Machine-learning estimates, not calculations

With ML-predicted r2SCAN+rVV10, we obtain for Al(001) on GeO2(100) (rutile structure) (remark: this method failed a lab check: a work of adhesion's change between two substrates) a W_sep of 1.86 J/m^2.

With ML-predicted r2SCAN+rVV10, we obtain for Fd-3m SrPd2(111) on P-62m TaN(11-20) a W_sep of 2.14 J/m^2.

With ML-predicted r2SCAN+rVV10, we obtain for Im-3m Li(110) on R3c ZnSnO3(11-20) (remark: this method failed a lab check: work of separation) a W_sep of 3.04 J/m^2.

With ML-predicted r2SCAN+rVV10, we obtain for P63/mmc WB2(0001) on F-43m BeTe(111)A (remark: this method failed a lab check: work of separation) a W_sep of 2.37 J/m^2.